Machine-learning estimates, not calculations

Crystal, Case, Theory, Migration barrier [eV]
3C-carborundum, "diffusion of Si-site O via Si vacancies, q = -1", estimated DFT (r2SCAN), 6.05